glassy Si-La-Ca-O-N (cation ratio Si:La:Ca = 69:23:8, N/(N+O) = 0.22) was studied in ML-r2SCAN+rVV10 (remark: a learned potential made the glass), where its elastic modulus (E) equals 92 GPa.

amorphous Fe62Hf38 oxide was studied in ML-r2SCAN+rVV10 (remark: a learned potential made the glass), where its elastic modulus (E) equals 118 GPa.

Within ML-r2SCAN+rVV10, glassy tantalum niobium aluminum oxide (Nb/(Ta+Nb+Al) = 0.09, Al/(Ta+Nb+Al) = 0.09) (remark: a learned potential made the glass) is found to have an elastic modulus (E) of 89 GPa.

Within ML-DFT-r2SCAN, melt-quenched amorphous Co–Si–P (61 at.% Co, 25 at.% Si and 14 at.% P) (remark: a learned potential made the glass; the modulus is about 15% above a fully relaxed glass's) is found to have an elastic modulus (E) of 187 GPa.

melt-quenched amorphous Co–Nb–Al–B (76 at.% Co, 4 at.% Nb, 3 at.% Al and 17 at.% B) was studied in ML-DFT-r2SCAN (remark: a learned potential made the glass; the modulus is about 15% above a fully relaxed glass's), where its elastic modulus (E) equals 174 GPa.

Within ML-r2SCAN+rVV10, glassy Zn–Ge–S (42 at.% Zn, 24 at.% Ge and 34 at.% S) (remark: a learned potential made the glass) is found to have an elastic modulus (E) of 60 GPa.

Within ML-r2SCAN+rVV10, glassy Ge–Sb–Te–Se (22 at.% Ge, 19 at.% Sb, 5 at.% Te and 54 at.% Se) (remark: a learned potential made the glass) is found to have an elastic modulus (E) of 20 GPa.

amorphous Al63Cr22Y15 oxide was studied in ML-r2SCAN+rVV10 (remark: a learned potential made the glass), where its elastic modulus (E) equals 122 GPa.